Estimates for ideal, clean interfaces

Fm-3m Au(110) on I4/mcm BaTe2(112); ML-estimated r2SCAN+rVV10 (remark: this method failed a lab check: work of separation); ideal work of separation: 1.28 J m-2
P-42_1c Pd4S(100)/P-4m2 InGaP2(100) [zincblende (110)] junction; ML-estimated r2SCAN+rVV10 (remark: this method failed a lab check: work of separation); ideal work of separation: 2.45 J m-2